crystal; symmetry; method; remark; result
ThTe (100) with a LiF (100) overlayer; -; ML-r²SCAN+rVV10; this method failed a lab check; work of separation (WoS) 0.71 J m-2
Pb₂Bi₂S₅ bilayer; -; ML-r²SCAN+rVV10; this method failed a lab check; reversible work of separation per unit interface area 0.286 J m-2
Be5Si2As3N3; P212121; ML-DFT-r2SCAN; -; Tr(κL)/3 of the isotopically pure material at room temperature (BTE, r2SCAN functional) 38 W/(m K)
As1 Mo2; P2₁/m, no. 11; ML-DFT-r2SCAN; -; ωp 3.40 eV